Estimates, from a fitted model

For each compound: ML-estimated fundamental gap [eV]; ML-estimated Debye temperature [kelvins]
BaYCsSe3 (Cmcm): 2.91, 187
Rb6AsO5Cl: 3.69, 192
Sr5Mn2PtO11: 1.48, 420
Cu2CdGe0.25Si0.75Se4: 1.72, 237
Cd3Hg2S2.4Te1.6Se: 0.93, 163
AsSF3: 3.86, 184
Cu1.222Tl5.187Se7.491S0.1: 0.72, 138
Zn1.96Co0.04MoSeO7: 4.06, 299